Neural-network predictions:

We ran ML-r²SCAN+rVV10 on single-layer α-In2Se3 (octahedral In down) contacted by Os(0001) and found that its W_ad (unrelaxed) is 2.5 J/m2.
When single-layer ZrNCl contacted by NbSe2 is calculated with ML-r²SCAN+rVV10, the W_ad (unrelaxed) is 0.2 J/m2.
When single-layer SnSe2 contacted by HfN(100) is calculated with ML-r²SCAN+rVV10, the W_ad (unrelaxed) is 3.0 J/m2.
We ran ML-r²SCAN+rVV10 on single-layer PdSe2 contacted by ZrSiS and found that its W_ad (unrelaxed) is 0.3 J/m2.
We ran ML-r²SCAN+rVV10 on single-layer ZrS3 contacted by Ir(111) and found that its W_ad (unrelaxed) is 2.0 J/m2.
When single-layer BiOI contacted by Sn(100) is calculated with ML-r²SCAN+rVV10, the W_ad (unrelaxed) is 0.3 J/m2.
When monolayer TiS3 on ZrSiSe is calculated with ML-r²SCAN+rVV10, the W_ad (unrelaxed) is 0.3 J/m2.
We ran ML-r²SCAN+rVV10 on single-layer arsenene contacted by Pd(110) and found that its W_ad (unrelaxed) is 2.6 J/m2.